Machine-learning estimates, not calculations

At the ML-predicted r2SCAN+rVV10 level, cubic ZnAl2O4(110) grown on cubic CsPbBr3(110) shows an interface separation energy of 0.63 J m-2.
At the ML-predicted r2SCAN+rVV10 level, orthorhombic Ca3AsN(100) grown on rhombohedral CuRhO2(10-14) shows an interface separation energy of 2.25 J m-2.
At the ML-predicted r2SCAN+rVV10 level, rock-salt PaAs(100) grown on monoclinic BiVO4(010) (remark: this method failed a lab check: work of separation) shows an interface separation energy of 2.04 J m-2.
According to ML-predicted r2SCAN+rVV10, hexagonal NbAu2(10-10) grown on tetragonal Pt3Ge(112) has an interface separation energy of 4.68 J m-2.
At the ML-predicted r2SCAN+rVV10 level, tetragonal BaO2(001) grown on orthorhombic NiFe2O4(100) [spinel (110)] shows an interface separation energy of 0.74 J m-2.
According to ML-predicted r2SCAN+rVV10, cubic ZrC(100) grown on cubic NaF(100) (remark: this method failed a lab check: work of separation) has an interface separation energy of 1.32 J m-2.
According to ML-predicted r2SCAN+rVV10, Fm-3m NaI(110) on P42/m PdS(110) has an interface separation energy of 0.42 J m-2.
According to ML-predicted r2SCAN+rVV10, tetragonal MnAl(001) grown on cubic Cs2TeCl6(100) (remark: this method failed a lab check: work of separation) has an interface separation energy of 0.47 J m-2.
According to ML-predicted r2SCAN+rVV10, cubic YbHg(111) grown on rhombohedral PdCoO2(0001) has an interface separation energy of 4.01 J m-2.
According to ML-predicted r2SCAN+rVV10, δ-ZnCl2(010) grown on orthorhombic RuSb2(010) has an interface separation energy of 0.7 J m-2.
At the ML-predicted r2SCAN+rVV10 level, trigonal Ti2O(10-10) grown on monoclinic Ti8Se3(001) shows an interface separation energy of 3.53 J m-2.
According to ML-predicted r2SCAN+rVV10, trigonal CaO2H2(0001) grown on orthorhombic Zn2SnO4(101) [spinel (111)] has an interface separation energy of 1.01 J m-2.